Surrogate-model predictions

Formula, Method, Remark, Work of separation (WoS) [J/m²]
P63/mmc Hf(10-10) on Cmce KO(110), estimated r²SCAN+rVV10, this method failed a lab check: work of separation, 4.62